Output of a DFT surrogate for materials that may not exist (not simulated directly):

We ran ML-r²SCAN+rVV10 on Sr3CaBi5Pd3Au (space group Pc, monoclinic) and found that its D(EF) is 0.350 per eV per atom.
We ran ML-r²SCAN+rVV10 shifted to the HSE06 gap on Rb2NaTa2SbO9 (space group Amm2) and found that its Vd is 31.3.